Estimates for ideal, clean interfaces

ZnAl$_2$Se$_4$(001)/Sr$_2$ZnN$_2$(001); surrogate r²SCAN+rVV10; work of separation (WoS) 1.51 J/m²
CaCN$_2$(11-20)/orthorhombic CaSnO$_3$(010); surrogate r²SCAN+rVV10; work of separation (WoS) 1.28 J/m²
BaAg$_2$(112)/Pt$_2$Ge$_3$(100); surrogate r²SCAN+rVV10; work of separation (WoS) 2 J/m²
ErMg(110)/BAs(110); surrogate r²SCAN+rVV10 (remark: this method failed a lab check: work of separation); work of separation (WoS) 2.63 J/m²
Sr$_3$BiN(110)/Na$_2$HgO$_2$(001); surrogate r²SCAN+rVV10; work of separation (WoS) 0.68 J/m²
TiGe$_2$(010)/V$_5$Si$_3$(110); surrogate r²SCAN+rVV10; work of separation (WoS) 3.52 J/m²
PdCoO$_2$(0001)/MgWO$_4$(110); surrogate r²SCAN+rVV10 (remark: this method failed a lab check: work of separation); work of separation (WoS) 1.61 J/m²
AlTi$_4$N$_3$(0001)/TmTl(100); surrogate r²SCAN+rVV10; work of separation (WoS) 3.32 J/m²
RbIO$_3$(11-20)/zinc-blende BN(110); surrogate r²SCAN+rVV10; work of separation (WoS) 1.27 J/m²
LaYO$_3$(100)/Ag$_2$O(110); surrogate r²SCAN+rVV10; work of separation (WoS) 1.36 J/m²
Ti$_5$Si$_3$(0001)/Bi$_2$Te$_2$Se(0001); surrogate r²SCAN+rVV10 (remark: this method failed a lab check: work of separation); work of separation (WoS) 1.94 J/m²
AgCuS(001)/RbTmS$_2$(0001); surrogate r²SCAN+rVV10; work of separation (WoS) 0.62 J/m²
Pm-3m TiIr3(110) on I41/a BaAu2O4(112); surrogate r²SCAN+rVV10 (remark: this method failed a lab check: work of separation); work of separation (WoS) 4.35 J/m²
TiN(100)/SrCeN$_2$(10-14); surrogate r²SCAN+rVV10 (remark: this method failed a lab check: work of separation); work of separation (WoS) 1.19 J/m²
V$_2$C(111)/TiAlN$_2$(001) [rock salt (100)]; surrogate r²SCAN+rVV10; work of separation (WoS) 4.04 J/m²
Mg-terminated aluminium diboride-type MgB$_2$(0001) covered by Zn(0001); surrogate r²SCAN+rVV10 (remark: this method has passed no lab check, and failed one on pairs that react); interfacial cleavage energy 1.78 J/m²
SrTe(100)/Cs$_2$TeBr$_6$(100); surrogate r²SCAN+rVV10; work of separation (WoS) 0.18 J/m²
N-terminated ε-Fe2N-type Ta$_2$N(−12−11) covered by Zr(0001); surrogate r²SCAN+rVV10 (remark: this method has passed no lab check, and failed one on pairs that react); interfacial cleavage energy 4.74 J/m²
Pt(100)/Cu$_2$ZnGeTe$_4$(001); surrogate r²SCAN+rVV10 (remark: this method failed a lab check: work of separation); work of separation (WoS) 2.55 J/m²
PdCoO$_2$(01-12)/cubic GeTe(110); surrogate r²SCAN+rVV10 (remark: this method failed a lab check: work of separation); work of separation (WoS) 1.14 J/m²
Cu$_2$GeTe$_3$(101)/GaGeTe(0001); surrogate r²SCAN+rVV10 (remark: this method failed a lab check: work of separation); work of separation (WoS) 0.32 J/m²
CrB$_4$(101)/PtSn(10-10); surrogate r²SCAN+rVV10; work of separation (WoS) 1.87 J/m²
Au(111)/Li$_2$ZrF$_6$(20-21); surrogate r²SCAN+rVV10 (remark: this method failed a lab check: work of separation); work of separation (WoS) 0.21 J/m²
SrZn$_2$P$_2$(0001)/t-ZrO$_2$(101); surrogate r²SCAN+rVV10; work of separation (WoS) 0.82 J/m²
YGa$_2$(10-11)/Pd$_2$Si(11-21); surrogate r²SCAN+rVV10; work of separation (WoS) 2.47 J/m²
NiGe(001)/ZnSnF$_6$(01-12); surrogate r²SCAN+rVV10 (remark: this method failed a lab check: work of separation); work of separation (WoS) 0.6 J/m²
ε-GaSe(0001)/BeSe(111)A; surrogate r²SCAN+rVV10; work of separation (WoS) 0.32 J/m²
Ca(111) on Si-ended Mo3Si(110) (A15 structure); surrogate r²SCAN+rVV10 (remark: this method has passed no lab check, and failed one on pairs that react); interfacial cleavage energy 2.41 J/m²
LuPd(110)/AgScSe$_2$(10-10); surrogate r²SCAN+rVV10 (remark: this method failed a lab check: work of separation); work of separation (WoS) 1.89 J/m²
Cu$_3$Al(001)/Ni$_3$P(110); surrogate r²SCAN+rVV10; work of separation (WoS) 2.83 J/m²
Mo$_2$C(010)/MgF$_2$(110); surrogate r²SCAN+rVV10 (remark: this method failed a lab check: work of separation); work of separation (WoS) 0.88 J/m²
Be(10-11)/VNi$_3$(101); surrogate r²SCAN+rVV10; work of separation (WoS) 5.15 J/m²